Estimated by a model fitted to DFT

nickel(111) in contact with tantalum(V) nitride (110) / ML-predicted r²SCAN+rVV10 (remark: this method failed its lab check) / work of separation: 2.25 J/m²
P-62m Pd2Si(0001) on Pm-3m SrHg(111) / ML-predicted r²SCAN+rVV10 / work of separation: 1.95 J/m²
PtTe(0001)/trimolybdenum silicide (100) stack / ML-predicted r²SCAN+rVV10 / work of separation: 2.27 J/m²
manganese arsenide (10$\bar{1}$1)/nickel(100) stack / ML-predicted r²SCAN+rVV10 / work of separation: 3.24 J/m²
ruthenium(0001) in contact with calcium zirconate (001) / ML-predicted r²SCAN+rVV10 (remark: this method failed a lab check: a work of adhesion's change between two substrates) / work of separation: 1.72 J/m²
antimony trisulfide (100)/rubidium sulfide (110) stack / ML-predicted r²SCAN+rVV10 / work of separation: 0.55 J/m²
rubidium iodate (11$\bar{2}$0)/tin dioxide (110) stack / ML-predicted r²SCAN+rVV10 / work of separation: 0.91 J/m²
sodium iodide (100)/barium hexafluorogermanate (10$\bar{1}$0) stack / ML-predicted r²SCAN+rVV10 / work of separation: 0.2 J/m²
beryllium selenide (100)/silica(001) (P4$_1$2$_1$2) stack / ML-predicted r²SCAN+rVV10 / work of separation: 2.93 J/m²
Hf$_3$Si$_2$(100)/iridium monosilicide (011) stack / ML-predicted r²SCAN+rVV10 / work of separation: 3.6 J/m²
niobium diarsenide (001)/magnesium bromide (0001) stack / ML-predicted r²SCAN+rVV10 (remark: this method failed a lab check: work of separation) / work of separation: 0.33 J/m²
I-43m Li3NbO4(100) on R-3m SrNiF6(11-20) / ML-predicted r²SCAN+rVV10 / work of separation: 0.68 J/m²
ScPd$_3$(100)/BaCu$_2$O$_2$(101) stack / ML-predicted r²SCAN+rVV10 (remark: this method failed a lab check: work of separation) / work of separation: 1.5 J/m²
zinc aluminate (100)/sodium chloride (100) stack / ML-predicted r²SCAN+rVV10 / work of separation: 0.81 J/m²
tetragonal barium titanate (100)/cadmium chloride (0001) stack / ML-predicted r²SCAN+rVV10 / work of separation: 0.43 J/m²
tantalum hemicarbide (0001)/lithium peroxide (0001) stack / ML-predicted r²SCAN+rVV10 (remark: this method failed a lab check: work of separation) / work of separation: 9.84 J/m²